Surrogate-model predictions

wurtzite ZnO, Sn on Zn's site next to interstitial Li by surrogate HSE06 -> Fermi-level-dependent binding energy at mid-gap -0.95 eV